Output of a DFT surrogate for real and hypothetical materials

At the ML-r²SCAN+rVV10 level, amorphous niobium yttrium magnesium oxide (Y/(Nb+Y+Mg) = 0.33, Mg/(Nb+Y+Mg) = 0.21) (remark: a learned potential made the glass) shows an elastic modulus of 101 GPa.
According to ML-r²SCAN, Mg4Cr2P2Ru3 (Pm-3) has a ΔE_f of -0.33 eV atom⁻¹.